Learned estimates of DFT results for possibly hypothetical materials (not first-principles results)

[ML-r²SCAN] TiZr/a-SiO2 (remark: a learned potential made the glass): unrelaxed work of separation = 3.38 J/m²